Crystal; Symmetry; Case; Theory; Remark; Result
amorphous W0.56Si0.44O2.373N0.125; -; -; ML-r2SCAN+rVV10; a learned potential made the glass; formation energy -2.4 eV/atom
ZrSnS3; Pnma, No. 62; indium-for-tin substitution; ML-r2SCAN+rVV10 with HSE06 band edges; further charges may be stable; transition level above valence band (0/-1) 0.7 eV